Surrogate-model predictions

Q: What does estimated r²SCAN+rVV10 give for a film of cubic LiZn(100) on orthorhombic perovskite KNbO$_{3}$(010) (remark: this method failed a lab check: work of separation)?
A: The interface separation energy is 1.02 J/m^2.

Task: estimate the estimated r²SCAN+rVV10 result for a film of orthorhombic BaPd(111) on orthorhombic Ca$_{2}$Sn(001) (remark: this method failed a lab check: work of separation).
Answer: interface separation energy 1.06 J/m^2

Task: estimate the estimated r²SCAN+rVV10 result for a film of cubic NaBr(100) on trigonal BaZnO$_{2}$(01$\bar{1}$2).
Answer: interface separation energy 0.67 J/m^2

Q: What does estimated r²SCAN+rVV10 give for a film of cubic SrPd$_{2}$(100) on face-centered cubic Al(111)?
A: The interface separation energy is 2.79 J/m^2.

Task: estimate the estimated r²SCAN+rVV10 result for a film of cubic Ge(111) on tetragonal TlInTe$_{2}$(110).
Answer: interface separation energy 1.17 J/m^2

Task: estimate the estimated r²SCAN+rVV10 result for a film of orthorhombic SrH$_{2}$(001) on orthorhombic Sr$_{2}$In$_{2}$O$_{5}$(100).
Answer: interface separation energy 2.1 J/m^2

Q: What does estimated r²SCAN+rVV10 give for a film of D0a Cu$_{3}$Al(001) on rhombohedral Zr$_{3}$O(0001)?
A: The interface separation energy is 3.68 J/m^2.

Q: What does estimated r²SCAN+rVV10 give for a film of L12 ScRh$_{3}$(100) on cubic Mo$_{3}$Si(100)?
A: The interface separation energy is 5.4 J/m^2.

Q: What does estimated r²SCAN+rVV10 give for a film of orthorhombic Cu$_{3}$Ge(001) on orthorhombic perovskite NaMgF$_{3}$(010) (remark: this method failed a lab check: work of separation)?
A: The interface separation energy is 0.46 J/m^2.

Q: What does estimated r²SCAN+rVV10 give for a film of α-Li$_{3}$N(11$\bar{2}$0) on monoclinic ZrO$_{2}$(111)?
A: The interface separation energy is 2.21 J/m^2.

Q: What does estimated r²SCAN+rVV10 give for a film of CuAu-type NbIr(110) on fcc Cu(110)?
A: The interface separation energy is 3.63 J/m^2.

Q: What does estimated r²SCAN+rVV10 give for a film of hexagonal Zr$_{5}$Si$_{3}$(0001) on hexagonal WS$_{2}$(0001) (remark: this method failed a lab check: work of separation)?
A: The interface separation energy is 1.25 J/m^2.

Q: What does estimated r²SCAN+rVV10 give for a film of L12 TmIn$_{3}$(110) on tetragonal Ga$_{2}$AsP(100) [zincblende (110)] (remark: this method failed a lab check: work of separation)?
A: The interface separation energy is 1.43 J/m^2.

Q: What does estimated r²SCAN+rVV10 give for a film of cubic Ti$_{2}$C(110) on cubic NbRuSb(110) (remark: this method failed a lab check: work of separation)?
A: The interface separation energy is 3.25 J/m^2.

Q: What does estimated r²SCAN+rVV10 give for a film of cubic Ca(111) on ζ-Fe2N-type W$_{2}$C(101)?
A: The interface separation energy is 2.56 J/m^2.

Task: estimate the estimated r²SCAN+rVV10 result for a film of cubic LaRh$_{2}$(110) on orthorhombic ZrGe$_{2}$(010).
Answer: interface separation energy 3.49 J/m^2

Task: estimate the estimated r²SCAN+rVV10 result for a film of tetragonal WSi$_{2}$(110) on cubic PbSe(111) (remark: this method failed a lab check: work of separation).
Answer: interface separation energy 1.02 J/m^2

Task: estimate the estimated r²SCAN+rVV10 result for the Ir(001)–scheelite-structured PbWO$_{4}$(101) interface (remark: this method failed a lab check: a work of adhesion's change between two substrates).
Answer: work of interfacial separation per unit area 0.94 J/m^2

Task: estimate the estimated r²SCAN+rVV10 result for a film of cubic LaRu$_{2}$(111) on cubic ZrB$_{12}$(111).
Answer: interface separation energy 4.85 J/m^2

Task: estimate the estimated r²SCAN+rVV10 result for Pm-3m LaZn(110) on Pm-3m HfRu(110).
Answer: interface separation energy 2.92 J/m^2

Task: estimate the estimated r²SCAN+rVV10 result for Fm-3m TiC(100) on F-43m ScAuSn(100) (remark: this method failed a lab check: work of separation).
Answer: interface separation energy 1.43 J/m^2

Q: What does estimated r²SCAN+rVV10 give for a film of bct In(110) on orthorhombic Sr$_{2}$Ta$_{2}$O$_{7}$(010) (remark: this method failed a lab check: work of separation)?
A: The interface separation energy is 0.44 J/m^2.

Task: estimate the estimated r²SCAN+rVV10 result for a film of hexagonal Mg(0001) on cubic GaSb(110) (remark: this method failed a lab check: work of separation).
Answer: interface separation energy 0.95 J/m^2

Task: estimate the estimated r²SCAN+rVV10 result for Pm-3m YPt3(110) on Pna21 BiInO3(100) (remark: this method failed a lab check: work of separation).
Answer: interface separation energy 2.3 J/m^2